Machine-learning estimates, not calculations

With estimated HSE06 hybrid DFT, we obtain for Ta interstitial migration in CdTe (q=+2) a migration barrier of 1.25 eV.

Calculations on a substitutional P impurity at the N site paired with a substitutional Ni impurity at the Ga site in GaN with surrogate HSE06 hybrid DFT (remark: shallow levels aren't counted) yield a donor level (+/0) above E_v of 0.64 eV.

With surrogate HSE06 hybrid DFT, we obtain for a substitutional Zn impurity at the Si site paired with a substitutional Re impurity at the Si site in hafnon (HfSiO₄) (remark: shallow levels aren't counted) a double acceptor level (-/2-) below E_c of 2.27 eV.

Calculations on interstitial O paired with a substitutional K impurity at the Ca site in cubic CaF₂ in No. 225 with ML-predicted HSE06 hybrid DFT (remark: shallow levels aren't counted) yield a donor level (+/0) above E_v of 1.25 eV.

Calculations on a substitutional Mg impurity at the Ti site paired with a substitutional Cu impurity at the Ti site in anatase TiO₂ with ML-HSE06 hybrid DFT yield an E_b for (Cu_{Ti}–Mg_{Ti})• formed from Cu_{Ti}× + Mg_{Ti}• (energy cost of separating the pair) of 0.81 eV.

With ML-estimated HSE06 hybrid DFT, we obtain for a N vacancy paired with a substitutional Fe impurity at the Al site in AlN an E_b for (Fe_{Al}–V_{N})′′ formed from Fe_{Al}′ + V_{N}′ (energy cost of separating the pair) of 1.5 eV.

Calculations on F on As's site next to interstitial H in zinc-blende GaAs in F-43m with ML-estimated HSE06 hybrid DFT yield an E_b for neutral pair from neutral constituents (energy cost of separating the pair) of 2.13 eV.

Calculations on a Mo vacancy paired with a substitutional N impurity at the S site in 2H-MoS₂ in No. 194 with estimated HSE06 hybrid DFT (remark: shallow levels aren't counted) yield an acceptor level (0/-) below E_c of 1.28 eV.

Calculations on diffusion of the Sc_{Ga}-V_{Ga} complex in GaSb (q=-1) with surrogate r2SCAN meta-GGA yield a migration barrier of 1.72 eV.

With ML-estimated HSE06 hybrid DFT, we obtain for Ni on C's site next to interstitial H in C in Fd-3m an E_b for (Ni_{C}–Hᵢ)′ formed from Ni_{C}′ + Hᵢ× (energy cost of separating the pair) of 2.45 eV.

Calculations on the O self-interstitial paired with a substitutional As impurity at the O site in sapphire (Al₂O₃) with ML-HSE06 hybrid DFT yield an E_b for (As_{O}–Oᵢ)′′′ formed from As_{O}′ + Oᵢ′′ (energy cost of separating the pair) of -0.08 eV.

Calculations on an O vacancy paired with a substitutional P impurity at the O site in low quartz (SiO₂) with ML-estimated HSE06 hybrid DFT yield an E_b for Fermi level at the valence band maximum (energy cost of separating the pair) of -1.85 eV.

Calculations on Ge on W's site next to Nb on W's site in 2H-WSe2 in P63/mmc with ML-estimated HSE06 hybrid DFT yield an E_b for (Ge_{W}–Nb_{W})′′′ formed from Ge_{W}′′ + Nb_{W}′ (energy cost of separating the pair) of -0.94 eV.

With estimated HSE06 hybrid DFT, we obtain for a substitutional Ba impurity at the Zn site paired with a substitutional Ag impurity at the Zn site in ZnO (remark: shallow levels aren't counted) an acceptor level (0/-) above E_v of 1.21 eV.

Calculations on a substitutional Si impurity at the Sn site paired with a substitutional Ge impurity at the Sn site in tetragonal rutile SnO₂ with estimated HSE06 hybrid DFT (remark: shallow levels aren't counted) yield a donor level (+/0) above E_v of 0.72 eV.

Calculations on a substitutional Se impurity at the O site paired with a substitutional Hf impurity at the Ti site in tetragonal SrTiO₃ in No. 140 with ML-estimated HSE06 hybrid DFT (remark: shallow levels aren't counted) yield a transition level (6+/4+) above E_v of 0.67 eV.

Calculations on a substitutional Sr impurity at the Hf site paired with a substitutional P impurity at the Hf site in ferroelectric orthorhombic HfO₂ with ML-predicted HSE06 hybrid DFT yield an E_b for neutral pair from neutral constituents (energy cost of separating the pair) of 4.3 eV.

Calculations on Cd on Ga's site next to interstitial Cr in zinc-blende GaP in F-43m with ML-predicted HSE06 hybrid DFT (remark: shallow levels aren't counted) yield a donor level (+/0) above E_v of 0.6 eV.

With surrogate r2SCAN meta-GGA, we obtain for Nb migration by the interstitial mechanism in ZrO2 in P21/c (monoclinic, charge +3) a migration barrier of 2.35 eV.

With ML-estimated r2SCAN meta-GGA, we obtain for diffusion of the Te_{Si}-V_{Si} complex in C54 TiSi₂ in No. 70 a migration barrier of 1.15 eV.

Calculations on Cl on S's site next to Ge on Zn's site in zinc-blende ZnS in F-43m with ML-predicted HSE06 hybrid DFT yield an E_b for (Cl_{S}–Ge_{Zn})••• formed from Cl_{S}• + Ge_{Zn}•• (energy cost of separating the pair) of -1.2 eV.

With ML-predicted HSE06 hybrid DFT, we obtain for Ru interstitial migration in orthorhombic Si₂N₂O in No. 36 (q=0) a migration barrier of 0.71 eV.

Calculations on Ni migration by the interstitial mechanism in MgO in Fm-3m (rock-salt, charge +1) with ML-estimated r2SCAN meta-GGA yield a migration barrier of 0.26 eV.

Calculations on P migration by the interstitial mechanism in InGaZnO4 in P2/m (ordered crystalline, charge +1) with ML-estimated r2SCAN meta-GGA yield a migration barrier of 1.15 eV.